A fitted model's guesses for materials that may not exist:

Task: estimate the ML-r²SCAN+rVV10 result for U2NaK3Te6 (C2/m, no. 12).
Answer: spin polarization of the current 100 %

Task: estimate the ML-r²SCAN result for Eu2YbNbO6 (R-3m).
Answer: spin polarization of the current 100 %

Task: estimate the ML-r²SCAN result for Pd9NiMg2 (P4/mmm, no. 123).
Answer: spin polarization of the current 23 %

Task: estimate the ML-r²SCAN+U result for BaMn3(BO3)4 (R32).
Answer: spin polarization of the current 100 %

Q: What does ML-r²SCAN give for Mn2TaB4 (Immm, no. 71)?
A: The spin polarization of the current is -11 %.

Task: estimate the ML-r²SCAN result for CuAl4V (F-43m, no. 216).
Answer: spin polarization of the current -13 %

Q: What does ML-r²SCAN give for GaPt2Gd (Pnma, no. 62)?
A: The spin polarization of the current is 5 %.

Task: estimate the ML-r²SCAN result for Ni2Co (Cmcm, no. 63).
Answer: spin polarization of the current 62 %